Predictions of a model fitted to DFT for real and hypothetical materials (not calculations):

Calculations on cubic Nb₃Sn(110) on top of NaCl-type TbN(100) with ML-r²SCAN+rVV10 (remark: this method failed a lab check) yield a work of separation of 2.62 J/m^2.